Q: What does ML-r²SCAN+rVV10 give for ZnGa2Bi2 in Pmmn?
A: The vibrational free energy F_vib at T = 200 K is -25.6 meV per atom.

Q: What does ML-r²SCAN give for monoclinic SrCdF4 in Cm, no. 8?
A: The vibrational free energy F_vib at T = 200 K is 21.4 meV per atom.